| crystal | symmetry | functional | total infrared intensity [km/mol] |
|---|---|---|---|
| CaZn2O3 | Imm2 | ML-DFT-r2SCAN | 3151 |